All values below are estimates from a machine-learned model of what the named method would give, not calculations or measurements. Some random noise has been added.

The estimated HSE06 functional places the pair binding energy for a single Fe atom replacing Ge directly beside the Re-on-Si substitution in SiGe (F-43m) (remark: all defects neutral) at about 1.6 eV.
The estimated HSE06 value of the pair dissociation energy (energy needed to split the neutral pair into isolated neutral defects) for the nearest-neighbour pair of La substituting for Ge and one Zn atom in an interstitial position in SiGe (F-43m) is about 2.7 eV.
Going by estimated HSE06, the trap binding energy (last interstitial only, all species neutral, positive if trapped) for one Au atom in an interstitial position held at the dopant-decorated vacancy Al4V in Si should be about 4.02 eV.
If you need the binding energy (drop in energy from two distant neutral defects to one neutral pair) for Mn at an interstitial site and one Sr atom in place of a host Ge atom on neighbouring sites in Ge (Fd-3m), estimated HSE06 gives about 2.1 eV.
Within estimated HSE06, the defect-pair binding energy (all species neutral, positive for attraction) for the 1NN complex of a single O interstitial with the Ti interstitial in germanium comes to about 1.7 eV.
The table lists the estimated HSE06 overall cluster binding energy (all species neutral, positive when more stable than the fully separated parts) for a vacancy with three As and one Si on neighbouring lattice sites in Ge (Fd-3m) as about 4.57 eV.
The estimated HSE06 prediction for the total binding energy (neutral cluster relative to all its separate neutral parts, positive if bound) of the B2C2V complex in Si (Fd-3m) is 2.59 eV.
Entry for the S4V cluster in germanium: estimated HSE06 total association energy (energy released when the vacancy and all dopants come together, all species neutral) = 9.0 eV.
Entry for a vacancy decorated with one In on adjacent substitutional sites in Ge after capturing a single Na interstitial: estimated HSE06 trap binding energy (last interstitial only, all species neutral, positive if trapped) = 1.6 eV.
For the defect-pair binding energy of the Au_i defect next to one Ag atom in an interstitial position in SiGe, ordered as zinc blende (the real alloy is random) (remark: all defects neutral), estimated HSE06 yields 1.29 eV.
[estimated HSE06] The pair binding energy (energy of the isolated neutral defects minus that of the neutral pair) for a pair of adjacent defects in Si (Fd-3m) comprising a substitutional Ru atom and Ag at an interstitial site is 2.3 eV.
Density functional theory with estimated HSE06 puts the stepwise interstitial binding energy for the complex formed when an extra Au atom between lattice sites joins a vacancy with one Bi on neighbouring lattice sites in germanium (remark: all defects neutral) at 4.0 eV.
Our estimated HSE06 estimate of the binding energy (drop in energy from two distant neutral defects to one neutral pair) for Ge with interstitial O sitting right next to substitutional Pd is about 0.43 eV.
This section concerns the vacancy-dopant cluster BBi2V in Ge, whose full dissociation energy (cost of separating the cluster into a vacancy and individual dopants, all neutral) in estimated HSE06 is 3.6 eV.
Here the defect-defect binding energy for SiGe, ordered as zinc blende (the real alloy is random) with B substituting for Ge sitting right next to Ni at a site normally held by Ge (remark: all defects neutral) is given by estimated HSE06 as 0.1 eV.
